Machine-learning estimates, not calculations

Formula & Method & Work of interfacial separation [J m⁻²] \\
\hline
P4/mmm TaRu(110) on R-3m Ti5Al2C3(0001) & ML-predicted r2SCAN+rVV10 & 5 \\